## Hf3VC4 [R-3m]
ML-DFT (r2SCAN) results
states at Fermi level with spin-orbit coupling: 0.26 per eV per atom

## LaTiGa [P-62m]
ML-DFT (r2SCAN) results
states at Fermi level with spin-orbit coupling: 0.6 per eV per atom

## Hf2Ta2Ga2Fe3Ir [Pm-3m]
ML-DFT (r2SCAN) results
states at Fermi level with spin-orbit coupling: 0.39 per eV per atom

## Rb10CaAg9Rh7Cl51 [P312]
ML-r2SCAN+rVV10 results
states at Fermi level with spin-orbit coupling: 0.39 per eV per atom